Estimated by a model fitted to DFT

The In_Si-P_Si pair in 4H-SiC was studied in ML-predicted HSE06, where its stabilization energy of the pair in In_Si(0) + P_Si(+1) → In_Si–P_Si(+1) equals 0.16 eV.

The nearest-neighbour configuration of Zr on the Ge sublattice and an extra H atom between lattice sites in rutile GeO2 was studied in surrogate HSE06, where its neutral complex dissociation energy equals 0.14 eV.

The B vacancy and the Sc-on-B substitution side by side in hexagonal BN was studied in surrogate HSE06, where its defect-pair binding energy for Sc_B(0) + v_B(-2) → Sc_B–v_B(-2) equals 2.5 eV.

A complex of a single P atom replacing O and substitutional Te on the O site at nearest-neighbour separation in HfO2 [Pca21] was studied in estimated HSE06, where its pair binding energy for a Fermi level at the host's own trapped hole's level equals -4.54 eV.

Within ML-HSE06, a single C atom replacing O adjacent to the N-on-O substitution in monoclinic Ga2O3 is found to have a binding energy (positive if they attract) (C_O(+3) + N_O(0) → C_O–N_O(+3)) of 3.25 eV.

Within ML-predicted HSE06, a complex of one In atom in place of a host Ga atom and Y occupying one Ga site at nearest-neighbour separation in wurtzite GaN [P63mc] is found to have a binding energy (positive if they attract) (between neutral defects) of -0.05 eV.

Within ML-predicted HSE06, Mn replacing an Al atom next to Sr substituting for Al in 2H-AlN is found to have a neutral binding energy of 1.09 eV.

A nearest-neighbor pair of oxygen at a selenium site and substitutional beryllium on the zinc sublattice in sphalerite ZnSe was studied in estimated HSE06, where its pair binding energy for a Fermi level at mid-gap equals 0.05 eV.

The P_O-Zn_Si pair in alpha-quartz SiO2 was studied in ML-estimated HSE06, where its binding energy for P_O(+2) + Zn_Si(+1) → P_O–Zn_Si(+3) equals 7.72 eV.

Within ML-estimated HSE06, an Y_Ga substitution beside Cl replacing a P atom in zinc-blende GaP is found to have a binding energy (positive if they attract) (Cl_P(0) + Y_Ga(0) → Cl_P–Y_Ga(0)) of 0.51 eV.

Within ML-HSE06, a vacancy on the N site paired with a Si atom at an interstitial site in orthorhombic Si2N2O is found to have a reaction energy gain for v_N(-1) + Si_i(0) → v_N–Si_i(-1) of 3.68 eV.

The Be_In-C_In complex in bixbyite In2O3 [Ia-3] was studied in surrogate HSE06, where its binding energy (positive if they attract) (Fermi level at the host's own trapped hole's level) equals 0.83 eV.